Learned estimates of DFT results.

We ran ML-r2SCAN+rVV10 on Zn2InSbN4 (C2/m) and found that its estimated band gap Eg is 0.41 eV.

When triclinic SnCo4HfRb6O12 (P-1) is calculated with ML-r2SCAN+U, the estimated band gap Eg is 1.71 eV.

We ran ML-r²SCAN on non-crystalline Mg0.53Al0.47O1.11N0.08 (remark: a learned potential made the glass) and found that its energy of formation is -2.80 eV/atom.

When tetragonal PdKFr2F6 (I4/mmm) is calculated with ML-r²SCAN, the electron effective mass is 5.5 m₀.

We ran ML-HSE on tetragonal MoNbCa5N17 (P42/m) and found that its estimated band gap Eg is 2.18 eV.

We ran ML-r²SCAN on cubic Sn4Ir4La3 (I-43m) and found that its plasma frequency is 1.92 eV.

We ran ML-HSE06+SOC on an InxGa1−xAs (x = 0.75)/In0.9375Ga0.0625As0.1875P0.8125 heterostructure, coherently strained to (110)-oriented In0.875Al0.125P (remark: this method failed a lab check) and found that its ΔEv (In0.75Ga0.25As relative to In0.9375Ga0.0625As0.1875P0.8125) is 0.43 eV.

We ran ML-r2SCAN+U and HSE06 on monoclinic LiGe2MoO6 (C2/c) and found that its low-frequency dielectric constant is 8.3.

When monoclinic BiRaO3 (C2/m) is calculated with ML-r²SCAN (remark: without LO-TO splitting), the maximum zone-center phonon frequency (no LO-TO splitting) is 529 1/cm.

When tetragonal TaCoZn3N4 (P-42m) is calculated with ML-GGA-PBEsol, the E_f is -0.23 eV/atom.

When SmGeO3 (P-1) is calculated with ML-r²SCAN, the E_f is -2.76 eV/atom.

We ran ML-HSE on the (102) face of tetragonal Ca3Tl4F10 (I4/mmm) (from the bulk band edges) and found that its ionization energy is 6.82 eV.

When a CoSc electrode on a-Al2O3, with 4.5 O/nm² at the interface is calculated with ML-r²SCAN (remark: a learned potential made the glass; this method failed a lab check), the Φm,eff is 3.48 eV.

We ran ML-r²SCAN on monoclinic TiAl2O5 (P21/m) and found that its incompressibility is 193 GPa.

When the (201) face of tetragonal IrCu5 (P4/mmm) is calculated with ML-r²SCAN, the E_vac − EF is 4.88 eV.

When MnO2 (P-1) (at 300 K) is calculated with ML-r²SCAN, the phonon thermal conductivity of the isotopically pure crystal is 46 W/(m K).

We ran ML-HSE06+SOC on a CdxZn1−xSe (x = 0.375)/Hg0.1875Cd0.125Mg0.6875Se heterostructure, coherently strained to (110)-oriented GaAs (remark: this method failed a lab check) and found that its ΔEv (Cd0.375Zn0.625Se relative to Hg0.1875Cd0.125Mg0.6875Se) is 0.27 eV.

We ran ML-r²SCAN on LiAgMo2N4 (P4/nmm) and found that its estimated band gap Eg is 0.00 eV.

When the (0001) surface of SrCaNiZn (R3m) is calculated with an ML model of the study of adsorption in HSE06+D4 (starting from r2SCAN+rVV10's structures), the hydrogen adsorption energy E_ads at the HSE06-D4 level is -0.63 eV.

We ran ML-r2SCAN+rVV10 on Sn(100) on Si-ended La2SiO5(010) (X1 oxyorthosilicate structure) (remark: this method failed a lab check) and found that its work of separation (WoS) is 0.54 J/m^2.

We ran ML-r²SCAN on a Co3Rh electrode on a-HfSiO4 (remark: a learned potential made the glass) and found that its unrelaxed work of separation is 1.12 J/m^2.

When single-layer PdS2 in contact with RhTe2 is calculated with ML-r2SCAN+rVV10 with HSE06 band edges (remark: this method failed a lab check), the barrier height ΦBn is 0.96 eV.

When single-layer WS2 in contact with VN(100) is calculated with ML-r2SCAN+rVV10, the unrelaxed work of separation W_sep is 0.57 J/m^2.

When tetragonal Fe5Mn3Sr2Si8 (I4/mmm) is calculated with ML-r²SCAN, the average linear thermal expansion coefficient at 300 K is 11.7 10⁻⁶/K.